1. (131)-oriented monoclinic NbPO₄ surface (C2/m), from the bulk band edges: ML-r2SCAN meta-GGA VBM depth below vacuum 4.77 eV